amorphous Sb14S33Te30Se23 by ML-r2SCAN with HSE06's shift (remark: a learned potential made the glass; this method failed a lab check) -> predicted Tauc gap 0.90 eV
amorphous Bi83Se17 oxide by ML-r2SCAN with HSE06's shift (remark: a learned potential made the glass; this method failed a lab check) -> predicted Tauc gap 3.30 eV
amorphous Ge73Ti22P5 oxide by ML-r2SCAN with HSE06's shift (remark: a learned potential made the glass; this method failed a lab check) -> predicted Tauc gap 4.86 eV
amorphous In70Ga21Ti9 oxide by ML-r2SCAN with HSE06's shift (remark: a learned potential made the glass; this method failed a lab check) -> predicted Tauc gap 2.59 eV
amorphous ZrO2/Lu2O3-doped Ta2O5 (11.3 mol% ZrO2 and 7.5 mol% Lu2O3) by ML-r2SCAN with HSE06's shift (remark: a learned potential made the glass; this method failed a lab check) -> predicted Tauc gap 4.69 eV
a-As38Ge32Pb30 by ML-r2SCAN with HSE06's shift (remark: a learned potential made the glass; this method failed a lab check) -> predicted Tauc gap 0.57 eV
a-Al2O3-SiO2-La2O3 (molar ratio 38.8:45:16.3) by ML-r2SCAN with HSE06's shift (remark: a learned potential made the glass; this method failed a lab check) -> predicted Tauc gap 6.44 eV
a-Ta2O5-SiO2-Nb2O5-TiO2 (molar ratio 46.2:38.5:7.7:7.7) by ML-r2SCAN with HSE06's shift (remark: a learned potential made the glass; this method failed a lab check) -> predicted Tauc gap 4.60 eV